Estimates, from a fitted model

# ML-estimated a lattice parameter [Å]; ML-estimated indentation hardness [GPa]
Ba2PrAsO6 (space group Fm-3m, no. 225), 7.90 6.8
Sr2TbVO6 (space group I4/m, no. 87), 6.39 7.4
Cs2KGaH6 (space group Fm-3m, no. 225), 9.66 1.90
Ba3YIr1.98Te0.02O9 (space group P63/mmc, no. 194), 5.984 7.7
MnPF6 (space group R-3), 5.875 2.17
NbVNi2 (space group Fm-3m, no. 225), 3.969 5.00
GdNiSbO (space group R-3m, no. 166), 4.025 4.47
Ca3CuNb2O9 (space group P-3m1, no. 164), 5.218 8.1
BaMg2As2O8 (space group R-3, no. 148), 5.211 4.65
PrSn2Be (space group I4mm, no. 107), 4.903 3.04
CsZn2BBr2O3 (space group R32), 5.138 2.61
Mn2.63Fe0.37Sn (space group P63/mmc), 6.006 4.10
Ce0.96Sm0.04AsO4 (space group I41/a), 5.185 6.9
ordered Mg0.75Cd0.25Se (space group P-43m, no. 215), 5.783 1.38
YbSn2Ru2 (space group I4/mmm, no. 139), 4.573 4.61
CaZnSi (space group P63/mmc, no. 194), 4.220 4.01